Estimates, from a fitted model

ML-estimated highest phonon frequency [wavenumbers]
HgMnS₃ | 385
Cl₂O₄Zn | 980
P21/c NaCa2ClO6 | 972
Al₃LaO₁₂P₄ | 1139
H₆LiP | 2188
monoclinic AgGeNO (P2₁/m) | 949
Br₃Pd | 245
F₆Li₂Re | 671
P21/c Rb4CoMoC8N8Br3 | 1941
OTl | 445
rhombohedral Mn₀.₃₅Fe₀.₆₅CO₃ (R-3c) | 1447
Pmn21 HfTe4Rh | 213
Ti₀.₈W₀.₂C | 716
AuPdTe₄ | 178
orthorhombic CuO₃Pb (Pnma) | 623
Rb₂.₈₇K₀.₁₃NbO₈ | 856
Y₀.₀₆Ho₀.₉₄Sb | 160
Hf₀.₀₀₃₉Zr₁.₀₁₀₄Ti₀.₀₀₅₈Si₀.₉₇₀₉P₀.₀₀₇₃O₄ | 1009
BaGe2.4Si0.6 | 314
NbNdO₆Ti | 857
BeZn1.8Hg0.2Se3 | 515
BaF₁₂V₂ | 804
La2Li0.27Rb0.73O4 | 628
Ge₁₂Zr | 270
Ca₂P₂Zn | 324
Cl₃Tl | 330
Ni₃Si₂Te₆ | 443
SrB₆H₈O₁₃.₃S₀.₇ | 2917
Y12Cd2SiGe9 | 267
Sr₂Fe₀.₆Co₀.₄TeO₆ | 755
Sm₀.₀₄Gd₀.₉₆Cr₃B₄O₁₂ | 1313
KNiO₄V | 898